Approximate values: calculated results with some random noise added.

Result for monolayer WS2 supported on RhTe2, approximate r2SCAN+rVV10 level, ideal work of separation (unrelaxed): 0.0 J m-2.
At the approximate HSE06 hybrid DFT level, the change in the band offsets of In0.5Ga0.5P relative to GaAs for Al in place of Ga or In at the interface of In0.5Ga0.5P on GaAs(001) (1.56×10¹⁴ per cm²) is about 0.02 eV.
For the Ga_Si defect coordinated to 2 Ge and 2 Si at site 1 in plane 3 of Si0.5Ge0.5/a-Ni0.50(Si,Ge)0.50 junction sample 1, the segregation energy E_seg from the bulk expected from approximate HSE06+SOC is -0.5 eV.
According to approximate HSE06 hybrid DFT, the metastable charge-state transition level (0/-1) under the CBM for v_O-H_i in wurtzite beryllium oxide (#186) equals 2.95 eV.
The Ev(TlBiS2) - Ev(ZnS) for a TlBiS2(01-12)/hexagonal ZnS(10-10) [4H polytype] heterostructure, according to approximate r2SCAN+rVV10 with HSE06 band edges, is about 0.88 eV.
